Machine-learning estimates, not calculations

* zinc-blende ZnTe, Nb on the Zn sublattice next to F at a site normally held by Te: ML-predicted HSE06 (remark: shallow levels aren't counted) energy of the +2/+1 transition above the valence band top 0.89 eV
* wurtzite ZnO, substitutional Si on the Zn sublattice paired with a Fe_i interstitial: ML-estimated HSE06 (remark: shallow levels aren't counted) energy of the +4/+3 transition above the valence band top 0.63 eV
* sphalerite (ZnS), Mo_Zn-Cu_i complex: ML-HSE06 (remark: shallow levels aren't counted) +1/0 thermodynamic level (from VBM) 2.6 eV
* cubic Y2O3 (space group Ia-3), C_Y-C_i complex: ML-estimated HSE06 (remark: shallow levels aren't counted) transition level above valence band (+1/-1) 3.42 eV
* alpha-Al2O3 (space group R-3c), Fe on Al's site next to a vacancy of Al: ML-estimated HSE06 (remark: shallow levels aren't counted) transition level above valence band (-1/-2) 1.89 eV
* zinc-blende GaP, Cd_Ga substitutional defect in the first coordination shell of Nb on the Ga sublattice: estimated HSE06 (remark: shallow levels aren't counted) thermodynamic charge transition level (+1/0) from the valence band 0.89 eV
* Hf0.5Zr0.5O2 in hafnia's polar orthorhombic form, with Hf and Zr in alternate (001) planes, nearest-neighbour pair of the Ti_Hf substitutional defect and one P atom in place of a host Hf atom: ML-HSE06 (remark: shallow levels aren't counted) +3/+2 ionization level above the VBM 0.5 eV
* rutile SnO2, Ga atom occupying an O site next to Si on the Sn site: ML-estimated HSE06 (remark: shallow levels aren't counted) ε(+3/+1) above the valence band maximum 1.95 eV
* wurtzite GaN (space group P63mc), Hf on Ga's site next to interstitial vanadium (V, which isn't a vacancy): surrogate HSE06 (remark: shallow levels aren't counted) transition level above valence band (+1/0) 3.06 eV
* fluorite CaF2, Ge atom occupying a Ca site paired with Na replacing a Ca atom: ML-HSE06 (remark: shallow levels aren't counted) +1/-1 level, VBM-referenced 5.16 eV
* m-HfO2, Co_i defect directly beside substitutional Cu on the Hf site: surrogate HSE06 (remark: shallow levels aren't counted) location of ε(-3/-4) above the valence band edge 5.67 eV
* β-Ga2O3 (space group C2/m), Si substituting for Ga directly beside Nb on the Ga sublattice: ML-predicted HSE06 (remark: shallow levels aren't counted) energy of the +3/+2 transition above the valence band top 2.57 eV
* Ge-I, Te_Ge-V_Ge complex: ML-predicted HSE06 (remark: shallow levels aren't counted) +1/0 charge-state transition energy above the VBM 0.02 eV
* wurtzite BeO, empty Be lattice site paired with substitutional Lu on the Be site at nearest-neighbour distance: surrogate HSE06 (remark: shallow levels aren't counted) location of ε(+1/0) above the valence band edge 1.55 eV
* α-quartz SiO2, first-neighbour pair formed by the Y_Si substitutional defect and P substituting for O: ML-HSE06 (remark: shallow levels aren't counted) ε(-1/-2) referenced to the valence band edge 5.6 eV
* diamond, vacancy of C next to interstitial Mn: ML-predicted HSE06 (remark: shallow levels aren't counted) location of ε(-1/-2) above the valence band edge 5.05 eV